{"formula": "P4/mmm TiAlN2(110) [rock salt (100)] on P21/m ZrTe3(001)", "xc": "ML-r²SCAN+rVV10", "remark": "this method failed a lab check", "interfacial work of separation [J/m2]": 1.0}
{"formula": "Fm3̄m LaS(100) on top of I4̄2m Cu₂ZnGeSe₄(001)", "xc": "ML-r²SCAN+rVV10", "remark": "this method failed a lab check", "interfacial work of separation [J/m2]": 1.5}
{"formula": "Fm3̄m HgF₂(111) on top of Fd3̄m Bi₂Ru₂O₇(111)", "xc": "ML-r²SCAN+rVV10", "remark": "this method failed a lab check", "interfacial work of separation [J/m2]": 1.5}
{"formula": "Fm-3m SnTe(100) on P63mc GaN(0001)B, fit 3", "xc": "ML-r²SCAN+rVV10", "remark": "this method failed a lab check", "interfacial work of separation [J/m2]": 1.6}
{"formula": "Cc Cu₂SiSe₃(010) on top of Fm3̄m Cu(111), fit 2", "xc": "ML-r²SCAN+rVV10", "remark": "this method failed a lab check", "interfacial work of separation [J/m2]": 1.7}
{"formula": "Cmcm BaPd(010) on top of I4/m Nb₅Te₄(100)", "xc": "ML-r²SCAN+rVV10", "remark": "this method failed a lab check", "interfacial work of separation [J/m2]": 0.7}
{"formula": "P6₃/mmc BN(0001) on top of Pm3̄m LaMg(110), fit 4", "xc": "ML-r²SCAN+rVV10", "remark": "this method failed a lab check", "interfacial work of separation [J/m2]": 0.4}
{"formula": "I4₁md NbAs(001) on top of I4̄3d Bi₄Ge₃O₁₂(100)", "xc": "ML-r²SCAN+rVV10", "remark": "this method failed a lab check", "interfacial work of separation [J/m2]": 3.0}
{"formula": "P63/mmc Tl(10-11) on Pna21 MgGeN2(100), fit 2", "xc": "ML-r²SCAN+rVV10", "remark": "this method failed a lab check", "interfacial work of separation [J/m2]": 1.2}
{"formula": "Pbcn V₂C(010) on top of R3̄m Sb₂Te₂Se(0001)", "xc": "ML-r²SCAN+rVV10", "remark": "this method failed a lab check", "interfacial work of separation [J/m2]": 2.0}
{"formula": "Fm3̄m LaS(100) on top of R3̄m MgCN₂(011̄2)", "xc": "ML-r²SCAN+rVV10", "remark": "this method failed a lab check", "interfacial work of separation [J/m2]": 0.5}
{"formula": "Fm3̄m AcH₂(111) on top of Im3̄m Cr(110), fit 2", "xc": "ML-r²SCAN+rVV10", "remark": "this method failed a lab check", "interfacial work of separation [J/m2]": 2.3}
{"formula": "P42/mnm RuO2(100) on Fd-3m MgSc2S4(110)", "xc": "ML-r²SCAN+rVV10", "remark": "this method failed a lab check", "interfacial work of separation [J/m2]": 1.1}
{"formula": "Fm3̄m Li₂Te(110) on top of Cmc2₁ Si₂N₂O(110)", "xc": "ML-r²SCAN+rVV10", "remark": "this method failed a lab check", "interfacial work of separation [J/m2]": 1.2}
{"formula": "Fm3̄m Ir(111) on top of Pa3̄ RuTe₂(100)", "xc": "ML-r²SCAN+rVV10", "remark": "this method failed a lab check", "interfacial work of separation [J/m2]": 2.3}
{"formula": "P6/mmm MgB₂(101̄1) on top of P4₂/mnm SnO₂(101)", "xc": "ML-r²SCAN+rVV10", "remark": "this method failed a lab check", "interfacial work of separation [J/m2]": 3.3}
{"formula": "I4/mmm HfH₂(112) on top of C2/m Al₂O₃(100)", "xc": "ML-r²SCAN+rVV10", "remark": "this method failed a lab check", "interfacial work of separation [J/m2]": 1.0}
{"formula": "Pm3̄m Pd₃Sn(100) on top of P6₃/mmc Tl(101̄0)", "xc": "ML-r²SCAN+rVV10", "remark": "this method failed a lab check", "interfacial work of separation [J/m2]": 2.4}
{"formula": "Cmcm YGe₃(010) on top of Pm3̄m TiRe(100)", "xc": "ML-r²SCAN+rVV10", "remark": "this method failed a lab check", "interfacial work of separation [J/m2]": 4.9}
{"formula": "Pm3̄m TbZn(110) on top of Pnma SrZrO₃(010)", "xc": "ML-r²SCAN+rVV10", "remark": "this method failed a lab check", "interfacial work of separation [J/m2]": 1.7}
{"formula": "Cmcm YGe3(010) on Fm-3m HfO2(111)", "xc": "ML-r²SCAN+rVV10", "remark": "this method failed a lab check", "interfacial work of separation [J/m2]": 1.4}
{"formula": "I4₁/a CaMoO₄(001) on top of Fm3̄m RbH(110)", "xc": "ML-r²SCAN+rVV10", "remark": "this method failed a lab check", "interfacial work of separation [J/m2]": 0.5}
{"formula": "P3₁12 V₆C₅(0001) on top of Pbam PbZrO₃(100)", "xc": "ML-r²SCAN+rVV10", "remark": "this method failed a lab check", "interfacial work of separation [J/m2]": 1.2}
{"formula": "I4/m Nb5Te4(100) on Imma Zn2SnO4(001) [spinel (100)]", "xc": "ML-r²SCAN+rVV10", "remark": "this method failed a lab check", "interfacial work of separation [J/m2]": 0.7}
{"formula": "P-43m Cu3NbS4(110) on R-3m CsICl2(11-20), fit 2", "xc": "ML-r²SCAN+rVV10", "remark": "this method failed a lab check", "interfacial work of separation [J/m2]": 0.5}
{"formula": "Fd3̄m Ge(100) on top of Pnma PtGe(001)", "xc": "ML-r²SCAN+rVV10", "remark": "this method failed a lab check", "interfacial work of separation [J/m2]": 1.9}
{"formula": "P6/mmm TaB₂(0001) on top of Fm3̄m Rb₂SnCl₆(100)", "xc": "ML-r²SCAN+rVV10", "remark": "this method failed a lab check", "interfacial work of separation [J/m2]": 0.6}
{"formula": "Fm3̄m CaF₂(110) on top of P4/nmm Ba₂OTe(001)", "xc": "ML-r²SCAN+rVV10", "remark": "this method failed a lab check", "interfacial work of separation [J/m2]": 0.4}
{"formula": "Fm3̄m ScAs(100) on top of Pnma CaZrO₃(001)", "xc": "ML-r²SCAN+rVV10", "remark": "this method failed a lab check", "interfacial work of separation [J/m2]": 1.4}
{"formula": "Fm3̄m Co₂FeAl(100) on top of Pm3̄m LaSn₃(100)", "xc": "ML-r²SCAN+rVV10", "remark": "this method failed a lab check", "interfacial work of separation [J/m2]": 3.1}
{"formula": "Fm3̄m PbTe(110) on top of C2/c Nb₂O₅(001)", "xc": "ML-r²SCAN+rVV10", "remark": "this method failed a lab check", "interfacial work of separation [J/m2]": 0.4}
{"formula": "Pm3̄m YPd₃(110) on top of P3̄m1 ZrS₂(0001)", "xc": "ML-r²SCAN+rVV10", "remark": "this method failed a lab check", "interfacial work of separation [J/m2]": 1.6}